## amorphous Fe51Ti29B20 oxide
ML-r2SCAN+rVV10 results
remark: a learned potential made the glass
Young's modulus (Y): 93 GPa

## a-Nb-Bi-O (cation ratio Nb:Bi = 52:48)
ML-r2SCAN+rVV10 results
remark: a learned potential made the glass
Young's modulus (Y): 59 GPa

## a-Al-Si-Ge-O (cation ratio Al:Si:Ge = 47:36:17)
ML-r2SCAN+rVV10 results
remark: a learned potential made the glass
Young's modulus (Y): 88 GPa

## a-Te-Ge-P (29 at.% Ge and 28 at.% P, balance Te)
ML-r2SCAN+rVV10 results
remark: a learned potential made the glass
Young's modulus (Y): 28.1 GPa